Calculated results with some random noise added

{"formula": "θ-Al2O3", "sg": "C2/m", "case": "N at an O site", "xc": "approximate HSE06", "0/-1 thermodynamic level (from VBM) [eV]": 2.52}
{"formula": "wurtzite GaN", "sg": "P63mc", "case": "substitutional Fe on the Ga site as a nearest neighbour of a single S atom replacing N", "xc": "approximate HSE06", "ε(+1/0) referenced to the valence band edge [eV]": 2.02}
{"formula": "ferroelectric orthorhombic HfO2", "case": "Y replacing a Hf atom next to the O vacancy", "xc": "approximate HSE06", "0/-1 level, VBM-referenced [eV]": 4.43}
{"formula": "HfZrO4", "sg": "Pc", "case": "complex of Sc replacing a Hf atom and a Si_Hf substitution, an ordered alloy", "xc": "approximate HSE06", "remark": "some electrons of Sc_Hf–Si_Hf(-2) may be the host's own", "thermodynamic charge transition level (-1/-2) from the valence band [eV]": 5.18}